Estimated by a model fitted to DFT

Compound  Space group  Case  Theory  Remark  Result
θ-Al2O3  -  Ta_Al-V_Al pair, q = -1  estimated HSE06  -  migration energy 2.84 eV
low quartz (SiO2)  -  nearest-neighbor pair of a Cr_i interstitial and carbon substituting for silicon  ML-predicted HSE06  -  pair binding energy for a Fermi level at the valence band's top 0.62 eV
wurtzite AlN  -  complex of a Ge atom occupying an Al site and Sn on the Al site  ML-estimated HSE06  -  defect-pair binding energy for Ge_Al(-1) + Sn_Al(-1) → Ge_Al–Sn_Al(-2) 0.37 eV
zinc-blende ZnSe  -  interstitial As [+3]  ML-estimated r2SCAN  -  kinetic barrier to long-range diffusion 1.33 eV
hexagonal La2O3  P-3m1  F replacing an O atom next to a Na_i interstitial  ML-predicted HSE06  shallow levels aren't counted  thermodynamic charge transition level (0/-2) from the valence band 5.16 eV
monoclinic HfO2  P21/c  C atom occupying a Hf site next to Lu substituting for Hf  ML-estimated HSE06  -  fixed-charge binding energy (q = -1) 0.48 eV
monoclinic ZrO2  -  complex of Be replacing a Zr atom and Se in place of one O atom  surrogate HSE06  shallow levels aren't counted  transition level above valence band (+2/0) 1.84 eV
CoSi2  -  interstitial He, fluorite-type  ML-estimated r2SCAN  -  rate-limiting migration barrier 0.52 eV
bulk 2H-MoS2  -  La atom occupying a Mo site paired with an extra, interstitial Ni atom  estimated HSE06  shallow levels aren't counted  transition level below conduction band (+1/0) 1.28 eV
rutile (TiO2)  -  nearest-neighbor pair of Mo replacing a Ti atom and Ge on the Ti site  estimated HSE06  shallow levels aren't counted  transition level above valence band (+2/+1) 2.36 eV
GaN  -  0 state of interstitially diffusing Ta, wurtzite  ML-estimated HSE06  -  kinetic barrier to long-range diffusion 1.55 eV
Hf0.5Zr0.5O2 in hafnia's polar orthorhombic form, with Hf and Zr in alternate (001) planes  -  one Fe atom in place of a host Hf atom directly beside the V_O defect  ML-predicted HSE06  -  binding energy with pair and constituents neutral 4.8 eV
4H-SiC  -  Ag on C's site next to a vacancy of C  ML-HSE06  shallow levels aren't counted  (+2/+1) level measured from the valence band maximum 0.62 eV
SiGe  -  Fe interstitial with charge +3, ordered zinc-blende  ML-predicted r2SCAN  -  long-range migration barrier 0.91 eV
cuprite Cu2O  -  +4 state of the interstitial Zr atom  ML-r2SCAN  -  migration energy 1.08 eV
wurtzite ZnO  -  Na_Zn-Na_Zn complex  estimated HSE06  -  neutral-state association energy -0.07 eV